Within ML-r2SCAN+rVV10, Fm-3m Al(110) on P63mc ZnO(11-20), fit 3 (remark: this method failed a lab check) is found to have a work of separation of 1.85 J/m².

Fm-3m Co2FeAl(100) on Fm-3m GeTe(100) was studied in ML-r2SCAN+rVV10 (remark: this method failed a lab check), where its work of separation equals 2.90 J/m².

Within ML-r2SCAN+rVV10, Fm$\bar{3}$m VN (100) grown on R$\bar{3}$m LaCuO$_{2}$ (11$\bar{2}$0), lattice match 2 (remark: this method failed a lab check) is found to have a work of separation of 1.01 J/m².

Fm-3m HfN(100) on P63/mmc Ti3Al(0001) was studied in ML-r2SCAN+rVV10 (remark: this method failed a lab check), where its work of separation equals 3.04 J/m².

Within ML-r2SCAN+rVV10, P4/nmm LaOF (001) grown on P$\bar{3}$1m Ta$_{2}$N (10$\bar{1}$0) (remark: this method failed a lab check) is found to have a work of separation of 2.00 J/m².

Within ML-r2SCAN+rVV10, Fm$\bar{3}$m Rh$_{2}$P (110) grown on Pnma GdScO$_{3}$ (100) (remark: this method failed a lab check) is found to have a work of separation of 1.56 J/m².

Within ML-r2SCAN+rVV10, Pnma BeAl2O4(100) on Fm-3m Pb(100) (remark: this method failed a lab check) is found to have a work of separation of 1.15 J/m².

Within ML-r2SCAN+rVV10, Pnma TiSi(001) on Fm-3m ThSe(100) (remark: this method failed a lab check) is found to have a work of separation of 1.75 J/m².

Within ML-r2SCAN+rVV10, I4/mcm Ta5Si3(101) on P42/mnm MgF2(101) (remark: this method failed a lab check) is found to have a work of separation of 1.03 J/m².

R$\bar{3}$ CaSnO$_{3}$ (01$\bar{1}$2) grown on Pnma MgB$_{4}$ (001) was studied in ML-r2SCAN+rVV10 (remark: this method failed a lab check), where its work of separation equals 2.37 J/m².

Cmcm Hf3AlN(021) on C2/m Lu2Si2O7(110) was studied in ML-r2SCAN+rVV10 (remark: this method failed a lab check), where its work of separation equals 1.61 J/m².

Within ML-r2SCAN+rVV10, P6/mmm YSi2(10-10) on Pm-3m RuAl(100), fit 2 (remark: this method failed a lab check) is found to have a work of separation of 5.86 J/m².

R$\bar{3}$ MgPdF$_{6}$ (0001) grown on R$\bar{3}$m B$_{6}$As (10$\bar{1}$1) was studied in ML-r2SCAN+rVV10 (remark: this method failed a lab check), where its work of separation equals 3.75 J/m².

Fm$\bar{3}$m Ag (111) grown on P6$_{3}$/mmc HfS (10$\bar{1}$0) was studied in ML-r2SCAN+rVV10 (remark: this method failed a lab check), where its work of separation equals 1.38 J/m².

Within ML-r2SCAN+rVV10, Fm$\bar{3}$m RbCl (110) grown on P6$_{3}$/mmc Pm (0001) (remark: this method failed a lab check) is found to have a work of separation of 0.64 J/m².

Within ML-r2SCAN+rVV10, Fm-3m Pt(100) on P-4m2 AlInAs2(100) [zincblende (110)] (remark: this method failed a lab check) is found to have a work of separation of 3.29 J/m².

Within ML-r2SCAN+rVV10, Ia$\bar{3}$ Sc$_{2}$O$_{3}$ (110) grown on P6$_{3}$/mmc LiO (10$\bar{1}$2) (remark: this method failed a lab check) is found to have a work of separation of 1.68 J/m².

Within ML-r2SCAN+rVV10, Fdd2 Y$_{3}$Ge$_{5}$ (010) grown on I4$_{1}$/amd YPO$_{4}$ (110) (remark: this method failed a lab check) is found to have a work of separation of 0.85 J/m².

P$\bar{6}$m2 TaN (10$\bar{1}$1) grown on P6$_{3}$/mcm Zr$_{5}$Al$_{3}$C (0001) was studied in ML-r2SCAN+rVV10 (remark: this method failed a lab check), where its work of separation equals 4.20 J/m².

Within ML-r2SCAN+rVV10, R$\bar{3}$m CdCl$_{2}$ (0001) grown on Pmc2$_{1}$ AlGaN$_{2}$ (010) [wurtzite (10-10)] (remark: this method failed a lab check) is found to have a work of separation of 0.33 J/m².

Within ML-r2SCAN+rVV10, Fm$\bar{3}$m HgF$_{2}$ (110) grown on F$\bar{4}$3m InP (110) (remark: this method failed a lab check) is found to have a work of separation of 2.10 J/m².

Within ML-r2SCAN+rVV10, Pm-3m SrZrO3(110) on P63/mmc MoS2(0001) (remark: this method failed a lab check) is found to have a work of separation of 0.37 J/m².

Cmcm NiB (110) grown on F$\bar{4}$3m GaAs (111)A, lattice match 2 was studied in ML-r2SCAN+rVV10 (remark: this method failed a lab check), where its work of separation equals 2.01 J/m².

Pm-3m ScPd3(110) on R-3m SrCN2(01-12) was studied in ML-r2SCAN+rVV10 (remark: this method failed a lab check), where its work of separation equals 1.32 J/m².

Within ML-r2SCAN+rVV10, Cmcm Pd3S(001) on R-3c Al2O3(01-12) (remark: this method failed a lab check) is found to have a work of separation of 1.17 J/m².

Fm$\bar{3}$m NiO (100) grown on C2/m Ga$_{2}$O$_{3}$ (100) was studied in ML-r2SCAN+rVV10 (remark: this method failed a lab check), where its work of separation equals 2.34 J/m².

Pm$\bar{3}$m KZnF$_{3}$ (100) grown on Pm$\bar{3}$m TlCl (110) was studied in ML-r2SCAN+rVV10 (remark: this method failed a lab check), where its work of separation equals 0.62 J/m².

Within ML-r2SCAN+rVV10, Fm$\bar{3}$m PbS (111) grown on Pnma Ni$_{2}$Si (001) (remark: this method failed a lab check) is found to have a work of separation of 1.38 J/m².

Fm-3m LaSb(100) on Fm-3m Ag(111) was studied in ML-r2SCAN+rVV10 (remark: this method failed a lab check), where its work of separation equals 1.37 J/m².

Cmcm V2B3(010) on R-3 CaSnF6(01-12) was studied in ML-r2SCAN+rVV10 (remark: this method failed a lab check), where its work of separation equals 2.08 J/m².

P6$_{3}$/mmc Os (0001) grown on R$\bar{3}$m GaGeTe (0001) was studied in ML-r2SCAN+rVV10 (remark: this method failed a lab check), where its work of separation equals 1.15 J/m².

I4/mmm ZrAl3(101) on I4/mcm CuAl2(110) was studied in ML-r2SCAN+rVV10 (remark: this method failed a lab check), where its work of separation equals 2.72 J/m².